According to ML-r²SCAN, CaIrSe₃ in R-3, no. 148 has an estimated band gap E_g of 0.00 eV. According to ML-r²SCAN, an isolated Te impurity in Cu (copper) in Fm-3m, no. 225 has a solution energy referenced to the solute's elemental chemical potential of 1.29 eV.